* FeGeP4 [P2/m]: ML-r²SCAN R(550 nm) 46.6 %